## interface of β-(Al₀.₂₅Ga₀.₇₅)₂O₃ with β-Al₀.₂₅In₀.₂₅Ga₁.₅O₃, (001) orientation, at the in-plane lattice constant of β-In₀.₂₅Ga₁.₇₅O₃
an ML model of a dielectric-dependent hybrid + SOC results
remark: this method failed a lab check
valence-band edge of the first layer above that of the second layer: 0.05 eV

## interface of β-Ga₂O₃ with β-Al₁.₂₅In₀.₅Ga₀.₂₅O₃, (010) orientation, at the in-plane lattice constant of β-In₂O₃
an ML model of a dielectric-dependent hybrid + SOC results
remark: this method failed a lab check
valence-band edge of the first layer above that of the second layer: 0.22 eV

## interface of YInO₃ with BaSnO₃, (001) orientation, at the in-plane lattice constant of GdScO₃
an ML model of a dielectric-dependent hybrid + SOC results
remark: this method failed a lab check
valence-band edge of the first layer above that of the second layer: 0.85 eV

## PbZrO3/LaAl0.25Y0.75O3 on LaScO3(001)
an ML model of a dielectric-dependent hybrid + SOC results
remark: this method failed a lab check
valence-band edge of the first layer above that of the second layer: 0.76 eV

## La0.5Y0.5ScO3/SrTiO3 on AgNbO3(001)
an ML model of a dielectric-dependent hybrid + SOC results
remark: this method failed a lab check
valence-band edge of the first layer above that of the second layer: -0.26 eV

## interface of YScO₃ with PbHf₀.₅Ge₀.₅O₃, (001) orientation, at the in-plane lattice constant of KTaO₃
an ML model of a dielectric-dependent hybrid + SOC results
remark: this method failed a lab check
valence-band edge of the first layer above that of the second layer: -0.74 eV

## Sr0.5Ca0.5Zr0.5Ti0.5O3/K0.5Na0.5SbO3 on K0.5Ag0.5NbO3(001)
an ML model of a dielectric-dependent hybrid + SOC results
remark: this method failed a lab check
valence-band edge of the first layer above that of the second layer: 0.35 eV

## β-Al0.75Ga1.25O3/β-Al1.5Ga0.5O3 on β-AlIn0.25Ga0.75O3(−201)
an ML model of a dielectric-dependent hybrid + SOC results
remark: this method failed a lab check
valence-band edge of the first layer above that of the second layer: 0.26 eV